Estimated by a model fitted to DFT

cubic CeO2(111) deposited on trigonal Tm2O2S(0001) by estimated r2SCAN+rVV10 -> work of separation per unit area 2.12 J m-2
hexagonal NbSi2(10-10) deposited on orthorhombic LaRh(010) by estimated r2SCAN+rVV10 -> work of separation per unit area 2.83 J m-2
trigonal Ag2F(10-10) deposited on full-Heusler Co2MnSn(100) by estimated r2SCAN+rVV10 -> work of separation per unit area 2.61 J m-2
Fm-3m Ag(110) on P2/c ScNbO4(010) by estimated r2SCAN+rVV10 (remark: this method failed a lab check: work of separation) -> work of separation per unit area 0.69 J m-2
hexagonal Ti(10-11) deposited on loellingite FeAs2(001) by estimated r2SCAN+rVV10 (remark: this method failed a lab check: work of separation) -> work of separation per unit area 4.46 J m-2
CsCl-type ErMg(110) deposited on PuBr3-type DyCl3(021) by estimated r2SCAN+rVV10 (remark: this method failed a lab check: work of separation) -> work of separation per unit area 1.46 J m-2
cubic Laves phase MgCu2(110) deposited on hexagonal CdSe(11-20) by estimated r2SCAN+rVV10 (remark: this method failed a lab check: work of separation) -> work of separation per unit area 1.38 J m-2
R-3 MgPSe3(0001) on Fm-3m BaS(100) by estimated r2SCAN+rVV10 -> work of separation per unit area 0.34 J m-2
P21/c LaTaO4(100) on P63/mmc WS2(0001) by estimated r2SCAN+rVV10 -> work of separation per unit area 0.46 J m-2
trigonal Co2AlSi2(0001) deposited on cubic ZrN(100) by estimated r2SCAN+rVV10 -> work of separation per unit area 2.45 J m-2
Pnma HfSi(001) on I4/mcm W5Si3(110) by estimated r2SCAN+rVV10 -> work of separation per unit area 3.66 J m-2
tetragonal Mo2B(001) deposited on cubic Mo3Ga(100) by estimated r2SCAN+rVV10 -> work of separation per unit area 5.13 J m-2
trigonal La2O2S(01-11) deposited on orthorhombic CaBr2(110) by estimated r2SCAN+rVV10 -> work of separation per unit area 0.39 J m-2
monoclinic TaS3(10-1) deposited on hexagonal ScB2(10-11) by estimated r2SCAN+rVV10 -> work of separation per unit area 1.31 J m-2
cubic Pd3Sn(100) deposited on NaCl-type ThP(100) by estimated r2SCAN+rVV10 -> work of separation per unit area 3.14 J m-2
body-centered cubic Mo(111) deposited on trigonal Rb2PtC2(10-10) by estimated r2SCAN+rVV10 (remark: this method failed a lab check: work of separation) -> work of separation per unit area 0.59 J m-2